Surrogate-model predictions

compound & space group & system & method & remark & result \\
\hline
rhombohedral LaAlO3 & R-3c & As on O's site next to P on La's site & ML-HSE06 & shallow levels aren't counted & transition level below conduction band (+3/+1) 3.3 eV \\
2H-WSe2 & P63/mmc & As substituting for W paired with Zr substituting for W at nearest-neighbour distance & ML-HSE06 & shallow levels aren't counted & -1/-2 level below the conduction band minimum 0.44 eV \\